To the reader: each result here is what a machine-learned model estimates the named functional would give, not a calculation or measurement. Some random noise has been added.

The neutral-pair binding energy that ML-HSE06 assigns to an extra N atom between lattice sites paired with Ag on the Si sublattice at nearest-neighbour distance in orthorhombic Si2N2O is about 2.4 eV.
The ML-HSE06 number for the defect-defect binding energy of the nearest-neighbour configuration of one N atom in an interstitial position and a single Hf atom replacing Ge in GeO2 (P42/mnm) (remark: all defects neutral) is 0.5 eV.
Method: ML-HSE06; property: complex binding energy (sum of the two neutral formation energies minus that of the neutral pair); structure: the Si vacancy adjacent to Ta at a site normally held by Si in ZrSiO4; value: 4.6 eV.
System: S at an interstitial site captured by an empty Hf lattice site in HfO2 (P21/c); functional: ML-HSE06; binding energy (energy released when two neutral defects form a neutral pair): 8.6 eV.
The ML-HSE06 prediction for the neutral-pair binding energy of an extra Mo atom between lattice sites directly beside one F atom in an interstitial position in HfSiO4 is 5.6 eV.
ML-HSE06 predicts the binding energy for an extra Ni atom on the monolayer with the Mn adatom as its nearest neighbour in monolayer WSe2 (remark: all defects neutral) to be 1.66 eV.
Checked the ML-HSE06 pair binding energy (neutral charge states, negative if unbound) for a complex of a single Bi atom replacing Mo and the Mo vacancy at nearest-neighbour separation in monolayer MoTe2 and got 1.2 eV.
For Ca substituting for Hf next to Nb at a site normally held by Hf in monoclinic HfO2, the ML-HSE06 pair binding strength (energy by which the neutral pair lies below its separate neutral constituents) is about 4.9 eV.
According to ML-HSE06, the binding energy (drop in energy from two distant neutral defects to one neutral pair) for the Mg-on-Ca substitution in the first coordination shell of a single Sc interstitial in fluorite CaF2 equals 2.0 eV.
The entry for Pd at a site normally held by Hf adjacent to the Ba_Hf substitutional defect in HfZrO4 (Pc) (remark: all defects neutral) records the ML-HSE06 pairwise binding energy as 0.7 eV.
The ML-HSE06 data give the pair stabilization energy (energy saved by combining two neutral defects into a neutral complex) for S at a site normally held by O and Fe at a site normally held by Cu on neighbouring sites in cuprite Cu2O as 0.2 eV.
